Approximate values from a learned model for possibly hypothetical materials:

Fe8Te3As10S3 (R-3c), (10-10) surface, from the bulk band edges by ML-r2SCAN+rVV10 → valence band maximum below the vacuum level 5.08 eV
Mg₂In₂O₃S₂ (P-3m1), T = 300 K by ML-r2SCAN+rVV10 → lattice thermal conductivity without isotope scattering 7.6 W/m-K